Calculated results with some random noise added

Formula; Symmetry; System; Theory; Remark; Result
monoclinic HfO2; -; complex of substitutional W on the Hf site and an empty Hf lattice site at nearest-neighbour separation; approximate HSE06; "W_Hf–v_Hf(+2) can rearrange into a lower defect; the host may rearrange around W_Hf–v_Hf(+2); a lower state of W_Hf–v_Hf(+2) may be missing; the host may rearrange around W_Hf–v_Hf(+1); W_Hf–v_Hf can rearrange into a lower defect"; ε(+2/+1) above the valence band maximum 0.96 eV
β-Si3N4; -; first-neighbour pair formed by B substituting for Si and one H atom in an interstitial position; approximate HSE06; -; transition level for 0/-2 relative to the VBM 4.17 eV
bixbyite Sc2O3; -; migration of the vanadium interstitial, 2+ charge state, unpaired electrons: 3; approximate HSE06 hybrid DFT; -; migration barrier (in all three dimensions) 2.23 eV
Al2O3; C2/m; interstitial Mn diffusion, θ-phase, charge 0, unpaired electrons: 3; approximate HSE06; -; activation energy for migration (along [0 1 0]) 0.04 eV
HfZrO4; Pc; La on Zr's site, an ordered alloy; approximate HSE06; the host may rearrange around La_Zr(+1); transition level below conduction band (+1/0) 4.56 eV
baddeleyite (ZrO2); -; titanium at a zirconium site paired with yttrium in place of one zirconium atom; approximate HSE06; -; -1/-2 level relative to the VBM 3.86 eV
Y3Al5O12; Ia-3d; Ru_i carrying total charge +4, garnet, unpaired electrons: 2; approximate r2SCAN; In r2SCAN a form with the displaced host atom further from the guest, or the host further rearranged, lies up to 0.2 eV below the lowest compact form; migration barrier (in all three dimensions) 1.83 eV
BN; F-43m; Be atom occupying a B site paired with S at a N site; approximate HSE06; -; binding energy (positive if they attract) (Fermi level at the valence band's top) 0.4 eV
diamond-cubic Ge; -; first-neighbour pair formed by F at an interstitial site and substitutional Sn on the Ge site; approximate HSE06; -; association energy for Sn_Ge(0) + F_i(-1) → Sn_Ge–F_i(-1) -0.15 eV
Si; Fd-3m; Cu migration by the interstitial mechanism, diamond-cubic, charge 0, unpaired electrons: 1; approximate r2SCAN; At the lowest form or the saddle a carrier is only weakly bound, and spreads over much of the supercell; energy barrier for diffusion (excluding formation) (in all three dimensions) 0.23 eV
4H-SiC; -; nearest-neighbor pair of a Mg_Si substitution and a Be_Si substitution; approximate HSE06; at or just beyond a band edge in HSE06; transition level above valence band (+1/0) 0.31 eV
low quartz (SiO2); -; C occupying one Si site and substitutional S on the O site side by side; approximate HSE06; "C_Si–S_O(-2) can rearrange into a lower defect; some electrons of C_Si–S_O(-2) may be the host's own; C_Si–S_O can rearrange into a lower defect; the host may rearrange around C_Si–S_O(-2)"; E(-1/-2) − E_VBM 7.26 eV
GeO2; P3121; interstitial Na atom in charge state +1, α-quartz; approximate r2SCAN; 1 of the search's elastic bands or relaxations gave no result, which could hide a lower path; migration barrier (along [0 0 1]) 0.14 eV
hexagonal La2O3; -; interstitial In carrying total charge +1; approximate HSE06; -; activation energy for migration (within the (0 0 1) plane) 0.92 eV
rock-salt MgO; -; F_O-H_i complex; approximate HSE06; -; binding energy (positive if they attract) (F_O(+1) + H_i(-1) → F_O–H_i(0)) 1.54 eV
zinc-blende SiGe; -; Sb_Si substitution beside substitutional P on the Si sublattice, an ordered alloy; approximate HSE06; P_Si(+1) can rearrange into a lower defect; binding energy (positive if they attract) (P_Si(+1) + Sb_Si(+1) → P_Si–Sb_Si(+2)) -0.21 eV
beta-Ga2O3; C2/m; F_O-Si_Ga complex; approximate HSE06; "F_O–Si_Ga(0) has rearranged away from the named sites; at or just beyond a band edge in HSE06"; +2/0 level, VBM-referenced 4.05 eV
zinc-blende GaAs; -; nearest-neighbor pair of a H atom at an interstitial site and Cu substituting for Ga; approximate HSE06; -; (0/-1) level measured from the valence band maximum 0.19 eV
bixbyite Y2O3; -; F_O substitution paired with Si substituting for Y; approximate HSE06; -; energy of the +2/0 transition below the conduction band bottom 1.29 eV
SnO2; -; Zn in interstitial configuration with charge +2, rutile; approximate r2SCAN; The lowest form's or the saddle's largest moves, in the smaller cell and then in HSE06, add up to over 0.8 Å, so HSE06's value is less sure; kinetic barrier to long-range diffusion (along [0 0 1]) 0.24 eV
InGaZnO4; P2/m; germanium migration by the interstitial mechanism, ordered crystalline, charge +4; approximate r2SCAN; In r2SCAN a form with the displaced host atom further from the guest, or the host further rearranged, lies up to 0.9 eV below the lowest compact form; rate-limiting migration barrier (along [0 1 0]) 1.52 eV
bulk 2H-WSe2; -; diffusing Ge interstitials in the +2 charge state; approximate r2SCAN; r2SCAN's barrier changed by -0.14 eV from the smaller supercell to the larger, so it may not be converged in the cell's size; kinetic barrier to long-range diffusion (within the (0 0 1) plane) 1.47 eV
bixbyite In2O3; -; Ru on interstitial sites carrying total charge +2; approximate r2SCAN; "At the highest saddle the closed shell isn't the lowest electronic state; If the spin changes on the way, to 2 unpaired electrons, the barrier in r2SCAN could be as low as 2.16 eV"; hopping barrier for long-range diffusion (in all three dimensions) 2.17 eV
2H-MoS2; P63/mmc; phosphorus substituting for sulfur paired with rhenium in place of one molybdenum atom; approximate HSE06; the donor level of Re_Mo is probably too deep; binding energy (Fermi level at mid-gap) 0.87 eV